* SiTeS4 (space group C2/m): ML-r2SCAN+rVV10 hole mass 0.59 m_e
* Ti4NbPd (space group C2/m), Pd and Nb on each other's sites, charge: 0: ML-r2SCAN energy to exchange two nearby atoms 0.21 eV
* Cs2RbY3Bi6I12 (space group I41/acd): ML-HSE06 estimated band gap 0.80 eV
* NaSr4B3N6 (space group Im-3m): ML-PBEsol shear modulus 40.7 GPa